# Surrogate-model predictions for real and hypothetical materials

| formula | symmetry | method | Im ε_inter at ħω = 0.75 eV |
|---|---|---|---|
| BaAuNi2Ga | I4mm | ML-r2SCAN | 39.6 |
| SnNb2VSc2Y3 | #38 | ML-r2SCAN | 44.0 |
| MgAu4La2Ga | R-3m | ML-r2SCAN | 62 |
| GaCuRuBa | #160 | ML-r2SCAN | 28.1 |